Surrogate-model predictions for known or invented materials:

| formula | functional | result |
|---|---|---|
| In0.625Ga0.375As/InP on In0.625Al0.375As(001) | ML-HSE06+SOC | estimated bandgap of InP 1.3 eV |
| In₀.₈₇₅Al₀.₁₂₅As₀.₃₇₅P₀.₆₂₅/AlP interface on InP(110) | ML-HSE06+SOC | estimated bandgap of AlP 1.5 eV |
| In₀.₁₈₇₅Al₀.₇₅Ga₀.₀₆₂₅As/InₓAl₁₋ₓAs (x = 0.125) interface on GaAs(001) | ML-HSE06+SOC | estimated bandgap of In₀.₁₂₅Al₀.₈₇₅As 1.9 eV |
| InₓGa₁₋ₓAs (x = 0.4375)/Ge interface on GaAs(110) | ML-HSE06+SOC | estimated bandgap of Ge 0.7 eV |
| Cd₀.₅₆₂₅Mg₀.₄₃₇₅Se₀.₇₅Te₀.₂₅/AlAs interface on GaAs(110) | ML-HSE06+SOC | estimated bandgap of AlAs 2.0 eV |
| AlAs/AlAs₁₋ₓSbₓ (x = 0.625) interface on AlAs₀.₈₇₅P₀.₁₂₅(001) | ML-HSE06+SOC | estimated bandgap of AlAs₀.₃₇₅Sb₀.₆₂₅ 1.0 eV |
| AlₓGa₁₋ₓAs (x = 0.3125)/ZnS interface on GaAs(001) | ML-HSE06+SOC | estimated bandgap of ZnS 2.7 eV |
| Zn₀.₅₆₂₅Cd₀.₄₃₇₅S₀.₁₂₅Se₀.₈₇₅/InₓGa₁₋ₓAs (x = 0.875) interface on In₀.₂₅Al₀.₇₅As(001) | ML-HSE06+SOC | estimated bandgap of In₀.₈₇₅Ga₀.₁₂₅As 0.39 eV |
| In₀.₃₇₅Al₀.₁₈₇₅Ga₀.₄₃₇₅Sb/AlAs₁₋ₓPₓ (x = 0.4375) interface on GaAs(110) | ML-HSE06+SOC | estimated bandgap of AlAs₀.₅₆₂₅P₀.₄₃₇₅ 2.0 eV |
| In₀.₂₅Ga₀.₇₅As₀.₃₁₂₅Sb₀.₆₈₇₅/InAs₀.₁₈₇₅P₀.₇₅Sb₀.₀₆₂₅ interface on ZnTe(001) | ML-HSE06+SOC | estimated bandgap of InAs₀.₁₈₇₅P₀.₇₅Sb₀.₀₆₂₅ 0.7 eV |
| InₓAl₁₋ₓP (x = 0.625)/InₓGa₁₋ₓP (x = 0.25) interface on GaP(001) | ML-HSE06+SOC | estimated bandgap of In₀.₂₅Ga₀.₇₅P 2.0 eV |
| In0.25Ga0.75As/In0.0625Ga0.9375As on GaAs(001) | ML-HSE06+SOC | estimated bandgap of In₀.₀₆₂₅Ga₀.₉₃₇₅As 1.2 eV |
| InₓGa₁₋ₓAs (x = 0.25)/In₀.₁₂₅Al₀.₆₈₇₅Ga₀.₁₈₇₅As interface on InP(001) | ML-HSE06+SOC | estimated bandgap of In₀.₁₂₅Al₀.₆₈₇₅Ga₀.₁₈₇₅As 1.6 eV |
| AlAs0.5625P0.4375/In0.1875Al0.25Ga0.5625As on GaAs0.75Sb0.25(001) | ML-HSE06+SOC | estimated bandgap of In₀.₁₈₇₅Al₀.₂₅Ga₀.₅₆₂₅As 1.3 eV |
| InₓGa₁₋ₓP (x = 0.375)/In₀.₁₈₇₅Al₀.₁₂₅Ga₀.₆₈₇₅P interface on GaAs(001) | ML-HSE06+SOC | estimated bandgap of In₀.₁₈₇₅Al₀.₁₂₅Ga₀.₆₈₇₅P 1.9 eV |
| Si₁₋ₓGeₓ (x = 0.46875)/Si₁₋ₓGeₓ (x = 0.84375) interface on GaAs(110) | ML-HSE06+SOC | estimated bandgap of Si₀.₁₅₆₂₅Ge₀.₈₄₃₇₅ 0.8 eV |